Surrogate-model predictions

formula  functional  remark  work of separation [J/m²]
Pnma Ir3Si4(100) on Pnma Ir2Si(001)  ML-r2SCAN+rVV10  -  3.96
Ce (111) bonded to AlN (11−20)  ML-r2SCAN+rVV10  this method failed its lab check  2.28
Im-3m Mo(100) on Pmn21 WTe2(001)  ML-r2SCAN+rVV10  -  1.87
CoGa (110)/LiGa (100)  ML-r2SCAN+rVV10  -  2.01
MgCu<sub>2</sub> (111)/Ho (10-11)  ML-r2SCAN+rVV10  -  3.1
TiRu (111)/Si (110)  ML-r2SCAN+rVV10  this method failed a lab check: work of separation  4.47
Pbam Y4C5(010) on Pnma Ni2Ge(001)  ML-r2SCAN+rVV10  -  3.88
Ti<sub>3</sub>AlC (100)/ScN (100)  ML-r2SCAN+rVV10  this method failed a lab check: work of separation  2.17